None of the values below was calculated or measured; each is a machine-learned estimate of what the named method would yield. Some random noise has been added.

The table lists the ML-DFT (r2SCAN) energy of segregation (dopant at the optimal interface site minus dopant in the semiconductor) for Ge substituting for Si sitting between the Yb3Ge5 film and the Si (111) surface (remark: an idealized interface) as about 0.0 eV.
For a single Fe interstitial at the buried interface of amorphous Zr0.9Al0.1O1.95-covered Si (001) (remark: an idealized interface; a learned potential made the glass), we find the ML-DFT (r2SCAN) bulk-to-interface transfer energy (dopant energy at the best interface site minus that in the semiconductor) to be about -0.4 eV.
The ML-DFT (r2SCAN) prediction for the interface segregation energy (referenced to the dopant inside the semiconductor, negative if the best interface site attracts it) of interstitial Sc at the plane of contact between TiC and Si (111) (remark: an idealized interface) is -2.2 eV.
For the interface segregation energy (lowest-energy interface site minus semiconductor bulk site) of Sb on a host lattice site at the buried interface of amorphous Ti0.8B0.2O1.63N0.18-covered SiGe (001) (remark: an idealized interface; a learned potential made the glass), ML-DFT (r2SCAN) yields -0.6 eV.
Modelling interstitial Li at an interface site in the ZrSi2/Ge (001) stack (remark: an idealized interface) with ML-DFT (r2SCAN), one finds that the interfacial dopant segregation energy is about -0.75 eV.
For reference, the ML-DFT (r2SCAN) dopant segregation energy (best interface site relative to the semiconductor interior, negative if the interface is preferred) for As substituting for Si at an interface site in the Lu (hcp)/Si (110) stack (remark: an idealized interface) is -1.6 eV.
In this work, the energy of segregation (dopant at the optimal interface site minus dopant in the semiconductor) for the BaSi (relaxed from COD 2311051)/Si (001) interface with interstitial W (remark: an idealized interface) at the ML-DFT (r2SCAN) level is about -1.3 eV.
With the ML-DFT (r2SCAN) functional, the segregation energy per atom (most stable interface position minus a position inside the semiconductor) for In on the Ge sublattice in the interfacial region of GdSi/Ge (001) (remark: an idealized interface) works out to -1.0 eV.
